Task: estimate the ML-r2SCAN result for Ba7Sb2H8 [P2_1/c].
Answer: estimated bandgap volume deformation potential αV 0.98 eV

Task: estimate the ML-r2SCAN+rVV10 result for K6MnZrTiO4F8 [C2/m].
Answer: estimated bandgap volume deformation potential αV 2.02 eV

Task: estimate the ML-r2SCAN+rVV10 result for ordered Cs0.75Rb0.25PrCd0.75Hg0.25Se3 [Cmcm] (remark: 4f levels left out).
Answer: estimated bandgap volume deformation potential αV -0.04 eV

Task: estimate the ML-r2SCAN+rVV10 result for Si2TeO3 [Cm].
Answer: estimated bandgap volume deformation potential αV 1.35 eV